Estimates for ideal, clean interfaces

cubic Pb(100)/cubic Cs2ZrCl6(110)
functional: ML-estimated r2SCAN+rVV10
remark: this method failed a lab check: work of separation
work of separation: 0.19 J/m²

cubic Ir3Ge7(100)/cubic CoSi(100)
functional: ML-estimated r2SCAN+rVV10
work of separation: 2.55 J/m²